Estimated by a model fitted to DFT

We ran surrogate r2SCAN+rVV10 on L21 Co2FeSi(111) on top of rhombohedral NaErS2(0001) (remark: this method failed a lab check: work of separation) and found that its work of separation is 0.9 J/m².

When P63/mcm Nb5N6(10-10) on Pnma BaI2(100) is calculated with surrogate r2SCAN+rVV10 (remark: this method failed a lab check: work of separation), the work of separation is 0.9 J/m².

We ran surrogate r2SCAN+rVV10 on α-Al(111) on top of FeB-type TiB(101) and found that its work of separation is 3.6 J/m².

We ran surrogate r2SCAN+rVV10 on Fm-3m Pb(100) on I4/mcm TiSb2(101) and found that its work of separation is 1 J/m².

We ran surrogate r2SCAN+rVV10 on tetragonal FePd(001) on top of hexagonal Cd(0001) and found that its work of separation is 2.3 J/m².

We ran surrogate r2SCAN+rVV10 on cubic TmMg(110) on top of orthorhombic Ca3SiO(001) (remark: this method failed a lab check: work of separation) and found that its work of separation is 1.2 J/m².

When tetragonal Ti5Te4(110) on top of hexagonal CdSe(11-20) is calculated with surrogate r2SCAN+rVV10 (remark: this method failed a lab check: work of separation), the work of separation is 0.3 J/m².

We ran surrogate r2SCAN+rVV10 on I4/mmm TiGa3(101) on Fm-3m PtIn2(111) and found that its work of separation is 1.9 J/m².

When Au(001) in contact with PtSi(111) is calculated with surrogate r2SCAN+rVV10 (remark: this method has passed no lab check, and failed one on pairs that react), the work of separation is 2.4 J/m².

We ran surrogate r2SCAN+rVV10 on trigonal SrSb2O6(10-12) on top of orthorhombic MgGeN2(010) and found that its work of separation is 2 J/m².

We ran surrogate r2SCAN+rVV10 on Pnma TiSi(001) on Pm-3m TbZn(110) and found that its work of separation is 2.5 J/m².

When cubic ScPt(110) on top of rhombohedral Ti5Al2C3(0001) is calculated with surrogate r2SCAN+rVV10, the work of separation is 3.4 J/m².

When Pm-3m BaMoO3(100) on P42/mnm Ti2N(110) is calculated with surrogate r2SCAN+rVV10, the work of separation is 4.1 J/m².

We ran surrogate r2SCAN+rVV10 on orthorhombic ScGe2(021) on top of face-centered cubic Ag(110) and found that its work of separation is 2 J/m².

We ran surrogate r2SCAN+rVV10 on orthorhombic Nb2B3(010) on top of monoclinic TaSe3(001) and found that its work of separation is 2.4 J/m².

When P63/mmc PdTe(0001) on Fm-3m SrCl2(111) is calculated with surrogate r2SCAN+rVV10 (remark: this method failed a lab check: work of separation), the work of separation is 0.4 J/m².

We ran surrogate r2SCAN+rVV10 on hexagonal Ti2AlC(0001) on top of marcasite-type OsSb2(110) (remark: this method failed a lab check: work of separation) and found that its work of separation is 3 J/m².

When A15 Nb3Au(100) on top of orthorhombic SrCO3(101) is calculated with surrogate r2SCAN+rVV10 (remark: this method failed a lab check: work of separation), the work of separation is 1.4 J/m².

We ran surrogate r2SCAN+rVV10 on Pmc21 AlInN2(110) [wurtzite (10-10)] on R3m MoS2(0001) and found that its work of separation is 0.7 J/m².

We ran surrogate r2SCAN+rVV10 on Cu3Au(111) on B-ended MgB2(10−14) (aluminium diboride structure) (remark: this method has passed no lab check, and failed one on pairs that react) and found that its work of separation is 2.5 J/m².

When kesterite-type Cu2ZnGeTe4(001) on top of cubic MgS(100) is calculated with surrogate r2SCAN+rVV10, the work of separation is 0.4 J/m².

We ran surrogate r2SCAN+rVV10 on Fm-3m TbN(100) on P21/m TiS3(101) and found that its work of separation is 0.9 J/m².

When hexagonal NbSe2(0001) on top of cubic HoTe(100) is calculated with surrogate r2SCAN+rVV10, the work of separation is 1.1 J/m².

When P63/mmc AuSn(10-10) on Pnma PdGe(111) is calculated with surrogate r2SCAN+rVV10, the work of separation is 1.9 J/m².

We ran surrogate r2SCAN+rVV10 on Pm-3n Nb3Sn(110) on P-31m Ta2N(10-10) and found that its work of separation is 5 J/m².

We ran surrogate r2SCAN+rVV10 on orthorhombic Pd3Te2(110) on top of tetragonal PdHg(101) and found that its work of separation is 1.7 J/m².

When Li(110) on GaPO4(01−12) (berlinite structure) is calculated with surrogate r2SCAN+rVV10 (remark: this method failed a lab check: a work of adhesion's change between two substrates), the work of separation is 2.4 J/m².

We ran surrogate r2SCAN+rVV10 on hexagonal YSi2(10-10) on top of cubic SiGe(110) (remark: this method failed a lab check: work of separation) and found that its work of separation is 1.5 J/m².

When cubic Laves phase ScNi2(110) on top of orthorhombic perovskite KNbO3(010) is calculated with surrogate r2SCAN+rVV10 (remark: this method failed a lab check: work of separation), the work of separation is 1.7 J/m².

When F-43m GaN(110) on Fm-3m HfO2(110) is calculated with surrogate r2SCAN+rVV10, the work of separation is 1.7 J/m².

We ran surrogate r2SCAN+rVV10 on cubic Na2S(110) on top of cubic RbI(110) and found that its work of separation is 0.3 J/m².

When cubic NaCl(100) on top of rhombohedral NdAlO3(01-12) is calculated with surrogate r2SCAN+rVV10, the work of separation is 0.7 J/m².